Machine-learning estimates, not calculations

## HfZrO4 (space group Pc), nearest-neighbour pair of substitutional As on the O site and the K_i defect, an ordered alloy
ML-HSE06 results
remark: shallow levels aren't counted
transition level above valence band (0/-2): 5.34 eV

## wurtzite GaN, O_N-Fe_i pair
ML-predicted HSE06 results
remark: shallow levels aren't counted
(+2/+1) level measured from the valence band maximum: 1.93 eV

## baddeleyite-type HfO2, Ti on Hf's site next to interstitial H
ML-HSE06 results
binding energy evaluated at mid-gap: 0.2 eV

## cubic Sc2O3 (space group Ia-3), first-neighbour pair formed by the Fe interstitial and an extra Be atom between lattice sites
surrogate HSE06 results
reaction energy gain for Be_i(+2) + Fe_i(+1) → Be_i–Fe_i(+3): -0.39 eV

## wurtzite AlN, Ba occupying one Al site immediately neighbouring Li substituting for Al
ML-HSE06 results
neutral binding energy: 1.98 eV

## rutile TiO2, one Nb atom in place of a host Ti atom immediately neighbouring substitutional Be on the Ti site
ML-HSE06 results
remark: shallow levels aren't counted
+1/-1 thermodynamic level (from VBM): 0.63 eV

## beta-Si3N4, La_Si-Zr_Si pair
ML-HSE06 results
remark: shallow levels aren't counted
transition level above valence band (-1/-2): 4.82 eV

## In0.5Ga0.5As, with In and Ga in alternate (001) planes (the real alloy is mostly random), Ta substituting for Ga and the N_i defect side by side
ML-predicted HSE06 results
binding energy associated with Ta_Ga(+1) + N_i(0) → Ta_Ga–N_i(+1): 1.13 eV